Estimated by a model fitted to DFT

Crystal & Theory & Remark & Result \\
\hline
Sc₂Si₂O₇(110) covered by WSi₂(001) & ML-r2SCAN+rVV10 & this method failed a lab check: work of separation & work of separation (WoS) 1.3 J/m² \\
NdCd(110) covered by MoN(101̄0) & ML-r2SCAN+rVV10 & - & work of separation (WoS) 3 J/m² \\
Zn(0001) deposited on BaO-terminated BaSnO₃(001) & ML-r2SCAN+rVV10 & this method failed a lab check: a work of adhesion's change between two substrates & interfacial cleavage energy 0.9 J/m² \\
Pd₃S(111) covered by TaNi₂(112) & ML-r2SCAN+rVV10 & - & work of separation (WoS) 4.7 J/m² \\
R-3m Y2C(10-14) on Fm-3m Au(110) & ML-r2SCAN+rVV10 & - & work of separation (WoS) 3.2 J/m² \\
PtSe₂(0001) covered by NiAs(101̄0) & ML-r2SCAN+rVV10 & - & work of separation (WoS) 0.4 J/m² \\
Nb₃Al₂C(100) covered by PdGa(100) & ML-r2SCAN+rVV10 & - & work of separation (WoS) 3.2 J/m² \\
cubic C(111) covered by Pd₄S(110) & ML-r2SCAN+rVV10 & this method failed a lab check: work of separation & work of separation (WoS) 4 J/m² \\